Neural-network predictions (not first-principles results).

- Ag2HgOI2 (space group Cmc21): ML-r2SCAN+rVV10 ΘD from the first moment of the phonon DOS 250 K